| Compound | Theory | Remark | n at 633 nm |
|---|---|---|---|
| a-AlBSiBaON (17.3 at.% Al, 12.3 at.% B, 11.9 at.% Si, 4.1 at.% Ba, 18.5 at.% O and 35.9 at.% N) | ML-r2SCAN with HSE06's shift | a learned potential made the glass; this method failed a lab check | 1.881 |
| a-BLaYON (37.9 at.% B, 6.1 at.% La, 2.8 at.% Y, 19.1 at.% O and 34 at.% N) | ML-r2SCAN with HSE06's shift | a learned potential made the glass; this method failed a lab check | 1.936 |
| amorphous Zn56As28Zr16 oxide | ML-r2SCAN with HSE06's shift | a learned potential made the glass; this method failed a lab check | 1.953 |
| a-Ga-Ti-O (cation ratio Ga:Ti = 80:20) | ML-r2SCAN with HSE06's shift | a learned potential made the glass; this method failed a lab check | 1.971 |
| amorphous Se60Ti40 oxide | ML-r2SCAN with HSE06's shift | a learned potential made the glass; this method failed a lab check | 2.064 |
| amorphous La76Si15Mo9 oxide | ML-r2SCAN with HSE06's shift | a learned potential made the glass; this method failed a lab check | 2.011 |
| non-crystalline Sn₀.₄₉Si₀.₂₆Zr₀.₁₄In₀.₁₁O₁.₉₄ | ML-r2SCAN with HSE06's shift | a learned potential made the glass; this method failed a lab check | 1.918 |
| amorphous zirconium scandium hafnium oxide (Zr0.58Sc0.31Hf0.11O1.845) | ML-r2SCAN with HSE06's shift | a learned potential made the glass; this method failed a lab check | 2.165 |
| amorphous Hf74Mg21Ni5 oxide | ML-r2SCAN with HSE06's shift | a learned potential made the glass; this method failed a lab check | 2.032 |
| amorphous Hf65Ti33Ta2 oxide | ML-r2SCAN with HSE06's shift | a learned potential made the glass; this method failed a lab check | 2.194 |
| a-SiBGeON (22 at.% Si, 6.6 at.% B, 6.3 at.% Ge, 61.8 at.% O and 3.3 at.% N) | ML-r2SCAN with HSE06's shift | a learned potential made the glass; this method failed a lab check | 1.517 |
| amorphous hafnium aluminum oxide (Hf0.67Al0.33O1.835) | ML-r2SCAN with HSE06's shift | a learned potential made the glass; this method failed a lab check | 1.986 |